Formula & Space group & Method & Heat of formation [eV atom⁻¹] \\
\hline
InK$_5$Te$_4$ & C2 & ML-r2SCAN+rVV10 & -1.08 \\